Neural-network predictions for known or invented materials (not first-principles results).

formula; symmetry; method; onset of direct absorption at 1 per μm [eV]
C6H16Cl2As2Sn; P-1; ML-r2SCAN+rVV10 shifted to the HSE06 gap; 4.17
N28H46Mn; P-1; ML-r2SCAN+rVV10 shifted to the HSE06 gap; 4.62
BaMg2Zn12S15; C2/c; ML-r2SCAN+rVV10 shifted to the HSE06 gap; 3.54
Ca4Th3PuN8; R-3m; ML-r2SCAN shifted to the HSE06 gap; 1.74
InPS3; Ima2; ML-r2SCAN+rVV10 shifted to the HSE06 gap; 2.16
GdTeF; P4/nmm; ML-r2SCAN shifted to the HSE06 gap + spin-orbit coupling; 1.30
Ca2MgS3; F-43m; ML-r2SCAN shifted to the HSE06 gap; 4.54
Fr3NaMn2Cl8; P-3m1; ML-r2SCAN+U+rVV10 shifted to the HSE06 gap; 5.53
Sr3ZnPtO6; R-3c; ML-r2SCAN shifted to the HSE06 gap; 4.65
KLuSc2CdSe6; Cm; ML-r2SCAN+rVV10 shifted to the HSE06 gap; 2.80
SiBr3I; P2_1/c; ML-r2SCAN+rVV10 shifted to the HSE06 gap; 5.03
Tl2FeSiTe2Se2; I-42m; ML-r2SCAN shifted to the HSE06 gap + spin-orbit coupling; 1.48
Sr4Ta2O9; P2_1/c; ML-r2SCAN shifted to the HSE06 gap; 5.61
KCrO3F; Cc; ML-r2SCAN shifted to the HSE06 gap; 4.37
AlPSeS3; P1; ML-r2SCAN+rVV10 shifted to the HSE06 gap; 3.66
Mo3S7; C2; ML-r2SCAN+rVV10 shifted to the HSE06 gap; 1.93
Hf5W(PO4)6; P1; ML-r2SCAN+U shifted to the HSE06 gap; 2.51
FrClF6; R-3; ML-r2SCAN shifted to the HSE06 gap + spin-orbit coupling; 4.45
CsRb3Cu2P2; Pm; ML-r2SCAN+rVV10 shifted to the HSE06 gap; 1.91
Rb2Zn2O3; C2/m; ML-r2SCAN shifted to the HSE06 gap; 3.06
AlSeS; R3m; ML-r2SCAN+rVV10 shifted to the HSE06 gap; 2.64
Tl2TeI2Cl4; I4/m; ML-r2SCAN+rVV10 shifted to the HSE06 gap; 2.87
Cu3Ti2Nb2O12; C2/m; ML-r2SCAN shifted to the HSE06 gap; 3.35
ZnNiBr4; R-3m; ML-r2SCAN+U+rVV10 shifted to the HSE06 gap; 3.86
NASICON NaTi2(PO4)3; -; ML-r2SCAN shifted to the HSE06 gap; 4.46
K2Se3; P6/mcc; ML-r2SCAN+rVV10 shifted to the HSE06 gap; 1.60
Cs2PbTa6Cl18; R-3; ML-r2SCAN shifted to the HSE06 gap; 1.78
CdMn3Br8; R-3m; ML-r2SCAN+U+rVV10 shifted to the HSE06 gap; 4.64
C13H15NOTe2; P2_1; ML-r2SCAN+rVV10 shifted to the HSE06 gap; 2.71
Tl2ZnSiTe4; I-42m; ML-r2SCAN+rVV10 shifted to the HSE06 gap; 1.47
AlCd4In3As4O20; P1; ML-r2SCAN shifted to the HSE06 gap; 3.92
AuSeBr; Pnma; ML-r2SCAN+rVV10 shifted to the HSE06 gap; 1.64